amorphous SiO₂/HfO₂ gate stack with 75% Tl–25% Rb oxide dipole layer by ML-r²SCAN (remark: a learned potential made the glass; this method failed a lab check; the HfO2 is largely crystalline) => threshold voltage shift -1.406 V
amorphous SiO2/HfO2 with an oxide layer of 75% B and 25% Y by ML-r²SCAN (remark: a learned potential made the glass; this method failed a lab check; the HfO2 is largely crystalline) => threshold voltage shift -0.229 V